Rough figures, taken from calculations and perturbed at random

approximate HSE06 run on HfO2 in Pca21, Sr on Hf's site next to Ta on Hf's site (remark: some electrons of Sr_Hf–Ta_Hf(-4) may be the host's own) finished: binding energy of the complex for (Sr(Hf)-Ta(Hf))′′′′ from Sr(Hf)′′ + Ta(Hf)′′ (positive means attraction) = -0.1 eV